Y6Ti2Se3S9 (Cmc2_1) was studied in ML-r2SCAN+rVV10, where its predicted bandgap equals 0.32 eV.
Within ML-r²SCAN, SbMo2O6 (P6_3mc) is found to have a predicted bandgap of 0.00 eV.
Within ML-r2SCAN+rVV10, TaNb2WSe8 (Imm2) is found to have a predicted bandgap of 0.00 eV.
Zn3Cu3Ag3Sn4Pd3 (Cm) was studied in ML-r²SCAN, where its predicted bandgap equals 0.00 eV.